Estimates, from a fitted model

For each compound: ML-estimated longitudinal sound speed [km/sec]; ML-estimated formation enthalpy [eV atom⁻¹]; ML-estimated bulk modulus [GPa]; ML-estimated highest optical phonon frequency [cm⁻¹]; ML-estimated Debye temperature [kelvins]
YNbNi | 4.48 -0.24 106 231 230
Mg3Cu2 | 5.2 -0.10 65 304 380
Sr2PrReO6 | 5.5 -2.85 139 749 383
Cu1.47Zn0.53P2O7 | 6.1 -2.02 84 1231 478
NaCdSb (P4/nmm, #129) | 3.00 -0.38 30.5 165 181
Pr1.12Ir0.98Sb0.846Sn0.054 | 3.85 -0.92 110 200 212
Sr12Be3Ga2Sb6As6 | 4.05 -0.97 43.8 488 246
BaMg(SiO3)2 | 6.0 -3.32 80 1107 475
Fe6CoGe6 | 5.4 -0.13 158 322 415
YAlTe2 | 3.63 -1.12 40.1 289 214
SbAsPt3O9 | 4.50 -0.99 118 831 326
Rb0.5Cs0.5Br | 2.48 -2.07 14.5 90.3 138
Cu2.8Ag0.2SbSe4 | 3.90 -0.22 62 221 232
Mn2.5Fe0.8Si0.5P0.2 | 6.0 -0.25 134 438 481
Sr(HS)2 | 3.80 -1.10 20.8 3087 236
Hf0.9Sc0.1 | 3.69 -0.07 99 158 233